| Crystal | Space group | Case | Functional | Result |
|---|---|---|---|---|
| Ca3NiMnO6 | R-3c | at 300 K | ML-r2SCAN+U | isotopically pure lattice thermal conductivity 5.0 W/mK |
| CrVSbO8 | #9 | at 300 kelvin | ML-r2SCAN | isotopically pure lattice thermal conductivity 2.33 W/mK |
| SnF2O6 | #14 | at 300 kelvin | ML-r2SCAN | isotopically pure lattice thermal conductivity 2.35 W/mK |
| Y4TiGe3O14 | R-3m | temperature: 300 | ML-r2SCAN | Tr(κL)/3 of the isotopically pure material at room temperature (BTE, r2SCAN functional) 3.6 W/mK |
| Gd3Y5O12 | #1 | at 300 kelvin | ML-r2SCAN | isotopically pure lattice thermal conductivity 9.8 W/mK |
| GaSiS3 | P-31m | at 300 K | ML-r2SCAN+rVV10 | isotopically pure lattice thermal conductivity 3.5 W/mK |
| KY2CuSe4 | Cmcm | - | ML-r2SCAN+rVV10 | Tr(κL)/3 of the isotopically pure material at room temperature (BTE, r2SCAN functional) 2.52 W/mK |
| lithium antimonate | #12 | at 300 kelvin | ML-r2SCAN | isotopically pure lattice thermal conductivity 7.9 W/mK |